Surrogate-model predictions

Within estimated HSE06, a K interstitial beside Se in place of one O atom in α-quartz SiO2 (remark: shallow levels aren't counted) is found to have a thermodynamic +1/-1 level above the valence band of 6.15 eV.

A nearest-neighbor pair of an O vacancy and a Si_O substitution in monoclinic HfO2 was studied in surrogate HSE06 (remark: shallow levels aren't counted), where its location of ε(+8/+6) above the valence band edge equals 1.27 eV.

Within surrogate HSE06, Sn occupying one Ga site adjacent to N at an interstitial site in hexagonal GaN (remark: shallow levels aren't counted) is found to have a position of the +2/+1 level above the VBM of 1.15 eV.

A nearest-neighbor pair of interstitial Co and a Be_Al substitution in corundum (Al2O3) was studied in ML-HSE06 (remark: shallow levels aren't counted), where its ε(+1/0) referenced to the valence band edge equals 3.99 eV.

The nearest-neighbour pair of the O_N substitutional defect and an interstitial Ni atom in BN [F-43m] was studied in ML-estimated HSE06 (remark: shallow levels aren't counted), where its 0/-1 charge-state transition energy above the VBM equals 4.43 eV.

Within surrogate HSE06, a nearest-neighbor pair of Zr at a La site and substitutional K on the La sublattice in hexagonal La2O3 (remark: shallow levels aren't counted) is found to have a transition level above valence band (+1/-1) of 1.13 eV.

Within surrogate HSE06, Zn on Si's site next to interstitial N in silicon (remark: shallow levels aren't counted) is found to have a (0/-1) level measured from the valence band maximum of 0.48 eV.

The Ga_Ti-Te_O pair in rutile TiO2 was studied in estimated HSE06 (remark: shallow levels aren't counted), where its transition level above valence band (+5/+3) equals 0.86 eV.

The Sr-on-Y substitution with an interstitial C atom as its nearest neighbour in cubic Y2O3 [Ia-3] was studied in ML-predicted HSE06 (remark: shallow levels aren't counted), where its energy of the 0/-1 transition above the valence band top equals 3.2 eV.

Al on Hf's site next to W on Hf's site in HfZrO4 [Pc] (an ordered alloy) was studied in ML-predicted HSE06 (remark: shallow levels aren't counted), where its 0/-1 level, VBM-referenced equals 3.73 eV.

A C_S substitution paired with substitutional tungsten on the zinc sublattice in cubic ZnS was studied in surrogate HSE06 (remark: shallow levels aren't counted), where its energy of the 0/-1 transition above the valence band top equals 2.54 eV.

An extra, interstitial K atom beside Be substituting for Mg in rock-salt MgO was studied in ML-estimated HSE06 (remark: shallow levels aren't counted), where its location of ε(0/-1) above the valence band edge equals 6.43 eV.

Within ML-HSE06, a complex of Ba on the Al site and Ga in place of one Al atom in wurtzite AlN [P63mc] (remark: shallow levels aren't counted) is found to have a 0/-1 thermodynamic level (from VBM) of 1.63 eV.

Within ML-HSE06, Zn occupying one Si site and substitutional S on the C site side by side in 4H-SiC (remark: shallow levels aren't counted) is found to have a +1/0 thermodynamic level (from VBM) of 0.14 eV.

Within ML-HSE06, calcium substituting for silicon paired with a manganese interstitial in zinc-blende SiGe [F-43m] (an ordered alloy) (remark: shallow levels aren't counted) is found to have a transition level for 0/-1 relative to the VBM of 0.8 eV.

Within ML-predicted HSE06, Nb on the Zn sublattice adjacent to the B_Zn substitutional defect in InGaZnO4 [P2/m] (an ordered alloy) (remark: shallow levels aren't counted) is found to have a (+3/+2) level measured from the valence band maximum of 2.4 eV.